Estimates, from a fitted model

compound | ML-estimated Debye temperature [K]
Al₀.₄₇Zr₀.₅₃Ru, 409
CsTi2Se3, 207
PrAl₂Sn₂, 256
Ni₅Zn₈, 375
LaPtPb, 195
Ba₂CaP₂, 224
BaNiSe₂, 237
VZnCo₂, 440